Approximate values from a learned model for real and hypothetical materials (not calculations).

[ML-r2SCAN with HSE06's shift] amorphous Ba54W46 oxide (remark: a learned potential made the glass; this method failed a lab check): estimated Tauc gap = 4.9 eV